rhombohedral Al$_2$Pd$_9$RhTa$_6$ (R3m); ML-DFT (r2SCAN); interband ε$_2$ at 0.75 eV: 61
Y3Pt2Cu (P4/mmm); ML-DFT (r2SCAN); interband ε$_2$ at 0.75 eV: 27.7
tetragonal AgBaIn$_2$Ir (P4/mmm); ML-DFT (r2SCAN); interband ε$_2$ at 0.75 eV: 2.07
cubic CsHg$_2$Tl$_6$ (Im-3); ML-DFT (r2SCAN); interband ε$_2$ at 0.75 eV: 47.6
orthorhombic IrPt$_3$Si$_2$ (Pmn2$_1$); ML-DFT (r2SCAN); interband ε$_2$ at 0.75 eV: 23.2
monoclinic InIrZn$_{11}$ (C2/m); ML-DFT (r2SCAN); interband ε$_2$ at 0.75 eV: 82
InPa2S6 (P-3); ML-DFT (r2SCAN); interband ε$_2$ at 0.75 eV: 1.49
monoclinic AlBCeIr$_2$ (C2/m); ML-DFT (r2SCAN); interband ε$_2$ at 0.75 eV: 40.7
Nb2Ni (C2/m); ML-DFT (r2SCAN); interband ε$_2$ at 0.75 eV: 77
hexagonal Ba$_2$In$_6$Si$_3$ (P-62m); ML-DFT (r2SCAN); interband ε$_2$ at 0.75 eV: 42.1
orthorhombic AgPt$_4$SbSrY$_{10}$ (Cmm2); ML-DFT (r2SCAN); interband ε$_2$ at 0.75 eV: 40.6
monoclinic Au$_4$Ge$_4$In$_2$La (Cm); ML-DFT (r2SCAN); interband ε$_2$ at 0.75 eV: 58
hexagonal CaCu$_4$Ga$_6$ (P-6m2); ML-DFT (r2SCAN); interband ε$_2$ at 0.75 eV: 94
rhombohedral Al$_4$FeNi$_2$Pt (R-3m); ML-DFT (r2SCAN); interband ε$_2$ at 0.75 eV: 41.3
Al5Ga7SnRh9 (C2/m); ML-DFT (r2SCAN); interband ε$_2$ at 0.75 eV: 34.0
monoclinic CuGa$_3$Ti$_2$ (Cm); ML-DFT (r2SCAN); interband ε$_2$ at 0.75 eV: 40.8
cubic C$_6$Cr$_{22}$Mo (F-43m); ML-DFT (r2SCAN); interband ε$_2$ at 0.75 eV: 57
tetragonal Ag$_6$Ge$_{10}$Mo$_9$Si$_5$ (P-42m); ML-DFT (r2SCAN); interband ε$_2$ at 0.75 eV: 18.4
hexagonal Rh$_2$SiSr (P6$_2$22); ML-DFT (r2SCAN); interband ε$_2$ at 0.75 eV: 39.9
CaMg4 (Immm); ML-DFT (r2SCAN); interband ε$_2$ at 0.75 eV: 56
monoclinic Al$_2$Co$_2$Ga$_2$PtRu (P2$_1$/m); ML-DFT (r2SCAN); interband ε$_2$ at 0.75 eV: 25.2
tetragonal Au$_4$Pt$_2$RhSc$_{12}$Ta (P4/mmm); ML-DFT (r2SCAN); interband ε$_2$ at 0.75 eV: 46.5
orthorhombic As$_4$Ba$_3$Cu (Immm); ML-r²SCAN+rVV10; interband ε$_2$ at 0.75 eV: 4.05
Y8P4Se3Po (R-3m); ML-DFT (r2SCAN); interband ε$_2$ at 0.75 eV: 12.8
rhombohedral AuSeSn$_2$ (R-3m); ML-r²SCAN+rVV10; interband ε$_2$ at 0.75 eV: 42.4
rhombohedral S$_2$Y$_3$ (R-3c); ML-DFT (r2SCAN); interband ε$_2$ at 0.75 eV: 29.7
orthorhombic Ga$_3$Mn$_4$Zn (Pmmm); ML-DFT (r2SCAN); interband ε$_2$ at 0.75 eV: 36.0
hexagonal As$_2$Sc$_4$SnZn (P-6m2); ML-DFT (r2SCAN); interband ε$_2$ at 0.75 eV: 27.9
tetragonal CeGa$_5$La (P4/mmm); ML-DFT (r2SCAN); interband ε$_2$ at 0.75 eV: 53
monoclinic Pt$_7$Sn$_4$Y$_3$ (C2/m); ML-DFT (r2SCAN); interband ε$_2$ at 0.75 eV: 44.4
TiCoCuNi4Sn (P4/mmm); ML-DFT (r2SCAN); interband ε$_2$ at 0.75 eV: 50.3
orthorhombic MnPtTa (Amm2); ML-DFT (r2SCAN); interband ε$_2$ at 0.75 eV: 59